compound, space group, case, functional, remark, result
InMg₂PN₄, Pmn2₁, "indium on the nitrogen site, Δμ at the growth limit of lowest defect ΔH_f", ML-r²SCAN with HSE06 band edges, further charges may be stable, defect formation enthalpy with the Fermi energy at midgap 4.79 eV
Ag₂GeSe₂S, Cmc2₁, hydrogen interstitial defect, "an ML model of the study of a defect (r²SCAN+rVV10, against HSE06's band edges)", further charges may be stable, defect formation enthalpy at mid-gap E_F under the growth conditions most favourable to the defect 1.15 eV
CdHoCsTe₃, Cmcm, "holmium-site magnesium, Δμ at the growth limit of lowest defect ΔH_f", ML-r²SCAN+rVV10 with HSE06 band edges, further charges may be stable, defect formation enthalpy with the Fermi energy at midgap -0.07 eV
CsAlTe2, C2/c, Pd on Al's site, "an ML model of the study of a defect (r²SCAN, against HSE06's band edges, with one trapped carrier's self-interaction removed)", further charges may be stable, defect formation enthalpy at mid-gap E_F under the growth conditions most favourable to the defect 1.26 eV